# A fitted model's guesses for possibly hypothetical materials (not calculations)

Q: What does ML-DFT (r2SCAN) give for a (010)-oriented ZnGeAs2 surface [Pna21]?
A: The ionization potential is 5.11 eV.

Q: What does ML-r2SCAN+rVV10 give for the (130) surface of Sr2BiSbS5 [Cmc21]?
A: The ionization potential is 4.51 eV.